| Compound | Symmetry | System | Functional | Result |
|---|---|---|---|---|
| intermetallic Mn5FeBi6(0001) surface | R-3, rhombohedral | - | ML-RPBE | *CO adsorption energy ΔE from RPBE -1.05 eV |
| Ag2Zn7 | R-3m | (0001) surface | ML-RPBE | E_ads(Cl) from RPBE -0.62 eV |
| Ti21Al10ZnIr14O12(100) surface | P-1, triclinic | - | an ML model of the study of adsorption in HSE06 (starting from r²SCAN's structures) | energy of oxygen adsorption with the Heyd–Scuseria–Ernzerhof (HSE06) functional -1.52 eV |
| CaAl12Cu3Ir3 | P4332 | (110) surface | ML-BEEF-vdW, on RPBE's structures | BEEF-vdW sulfur adsorption energy E_ads -2.14 eV |
| intermetallic Sn10Zn3Ga3(10-12) surface | P-62m, hexagonal | - | an ML model of the study of adsorption in HSE06 (starting from r²SCAN's structures) | energy of hydrogen adsorption with the Heyd–Scuseria–Ernzerhof (HSE06) functional 0.16 eV |
| platinum gallium phosphide (Pt6GaP2) | P-62m, hexagonal | (11-21) face | ML-RPBE | E_ads(H) from RPBE -0.35 eV |
| ordered Sr1.8Ca1.2PBr2(100) surface | C2, monoclinic | - | an ML model of the study of adsorption in HSE06 (starting from r²SCAN+rVV10's structures) | energy of oxygen adsorption with the Heyd–Scuseria–Ernzerhof (HSE06) functional -1.57 eV |
| ordered Ba0.5Sr0.5AlIn(111) surface | Fd-3m, cubic | - | an ML model of the study of adsorption in HSE06+D4 (starting from r²SCAN's structures) | E_ads(N) from HSE06+D4 -1.05 eV |
| La2Ge3Si | Pmm2 | (010) surface | ML-RPBE | E_ads(Cl) from RPBE -1.41 eV |
| ZrMn2Pd2 | Cmmm | (010) surface | ML-RPBE | *OH adsorption energy ΔE from RPBE -0.75 eV |
| Pd9Cu2Ni2Hg2In2Pb(001) surface | Amm2, orthorhombic | - | ML-RPBE | E_ads(H) from RPBE -0.08 eV |
| calcium manganese aluminum silicide (Ca2MnAl4Si2) | Pc, monoclinic | (110) face | an ML model of the study of adsorption in HSE06 (starting from r²SCAN's structures) | energy of adsorption of OH from the Heyd–Scuseria–Ernzerhof (HSE06) functional -1.73 eV |
| intermetallic Pt2Ga3(0001) surface | P-3m1, trigonal | - | ML-RPBE | *CH3 adsorption energy ΔE from RPBE 0.82 eV |
| Fe2Ru3Se | P-3m1 | (10-14) surface | ML-r2SCAN | ΔE_F* (r2SCAN) -0.79 eV |
| Ti2Co3Ge | P63/mmc | (0001) surface | ML-RPBE | E_ads(N) from RPBE -1.10 eV |
| MgMoO4 (magnesium molybdate) | P21/c, monoclinic | (111) face | an ML model of the study of adsorption in HSE06+D4 (starting from r²SCAN's structures) | E_ads(O) from HSE06+D4 3.65 eV |
| hafnium vanadium nitride (Hf2V2N3) | C2/m, monoclinic | (31-1) face | ML-r2SCAN | ΔE_S* (r2SCAN) -2.75 eV |
| iridium sulfide (Ir3S4) | P42/mmc, tetragonal | (111) face | an ML model of the study of adsorption in HSE06+D4 (starting from r²SCAN+rVV10's structures) | E_ads(Cl) from HSE06+D4 -0.86 eV |
| scandium cobalt carbide (ScCo2C) | P6222, hexagonal | (11-21) face | an ML model of the study of adsorption in HSE06+D4 (starting from r²SCAN's structures) | E_ads(N) from HSE06+D4 -1.90 eV |
| intermetallic Tb2PtMn(110) surface | P4/mmm, tetragonal | - | ML-r2SCAN | ΔE_ads(OOH) at the r²SCAN level 1.46 eV |
| Pt8AsTe7(101) surface | P-4m2, tetragonal | - | an ML model of the study of adsorption in HSE06+D4 (starting from r²SCAN's structures) | CO adsorption energy (HSE06+D4) -1.56 eV |
| Ti2Mn4Co25Ge7B6(11-1) surface | C2, monoclinic | - | an ML model of the study of adsorption in HSE06+D4 (starting from r²SCAN+rVV10's structures) | E_ads(O) from HSE06+D4 -1.25 eV |
| intermetallic Ca13Zn2(1-22) surface | P-1, triclinic | - | ML-RPBE | *CH3 adsorption energy ΔE from RPBE 0.22 eV |
| intermetallic Mo3Al2Bi(110) surface | P4132, cubic | - | ML-RPBE | *OH adsorption energy ΔE from RPBE -0.96 eV |
| cobalt bismuth rhodium selenide (Co5Bi9Rh2Se26) | C2/m, monoclinic | (20-1) face | an ML model of the study of adsorption in HSE06+D4 (starting from r²SCAN's structures) | E_ads(O) from HSE06+D4 1.65 eV |
| CaCo2CP(010) surface | Cmcm, orthorhombic | - | ML-RPBE | E_ads(Cl) from RPBE -2.09 eV |
| yttrium hafnium nitride (YHf3N2) | P63/mmc, hexagonal | (0001) face | ML-BEEF-vdW, on RPBE's structures | BEEF-vdW oxygen adsorption energy E_ads -3.45 eV |
| Ir12Sn3Ba | Pmmm | (111) surface | ML-r2SCAN | ΔE_O* (r2SCAN) -0.20 eV |
| Ba2Mg2Hg2S7 | Pmc21 | (010) surface | ML-RPBE | E_ads(C) from RPBE 4.24 eV |
| Y4NiTe3 | P2/c | (100) surface | an ML model of the study of adsorption in HSE06 (starting from r²SCAN's structures) | energy of oxygen adsorption with the Heyd–Scuseria–Ernzerhof (HSE06) functional -2.22 eV |
| V3AlSnSi4 | I41/amd | (001) surface | ML-r2SCAN | ΔE_H* (r2SCAN) -0.12 eV |
| intermetallic MgZn2Pt9(113) surface | P4/mmm, tetragonal | - | an ML model of the study of adsorption in HSE06 (starting from r²SCAN's structures) | energy of adsorption of CO from the Heyd–Scuseria–Ernzerhof (HSE06) functional -1.98 eV |